Estimated by a model fitted to DFT

Formula & Method & Remark & Result \\
\hline
orthorhombic YSi(001) covered by orthorhombic V3B4(001) & surrogate r2SCAN+rVV10 & - & work of separation per unit area 3.26 J m⁻² \\
trirutile MgSb2O6(100) covered by rock-salt LaBi(100) & surrogate r2SCAN+rVV10 & this method failed a lab check: work of separation & work of separation per unit area 1.68 J m⁻² \\
tetragonal Ni2B(211) covered by cubic DyH2(111) & surrogate r2SCAN+rVV10 & - & work of separation per unit area 2.75 J m⁻² \\
hexagonal V2AlC(0001) covered by orthorhombic Y4C5(010) & surrogate r2SCAN+rVV10 & - & work of separation per unit area 4.58 J m⁻² \\
rhombohedral CaCN2(01-12) covered by TiSi2(001) [Fddd] & surrogate r2SCAN+rVV10 & this method failed a lab check: work of separation & work of separation per unit area 0.83 J m⁻² \\
orthorhombic PbZrO3(100) covered by orthorhombic CoB(210) & surrogate r2SCAN+rVV10 & this method failed a lab check: work of separation & work of separation per unit area 1.03 J m⁻² \\
interface between Mg(0001) and K-terminated KMgF3(001) & surrogate r2SCAN+rVV10 & this method failed a lab check: a work of adhesion's change between two substrates & interface separation energy 0.24 J m⁻² \\
Pm-3m RuAl(111) on I4/mcm Zr2Si(211) & surrogate r2SCAN+rVV10 & - & work of separation per unit area 5.06 J m⁻² \\